According to ML-HSE06 + SOC, the ZnCdSe (18.75% Zn)/InGaP (62.5% In) heterojunction on InP(110) (remark: this method failed a lab check) has a VBM of the first layer relative to the second layer of -0.39 eV.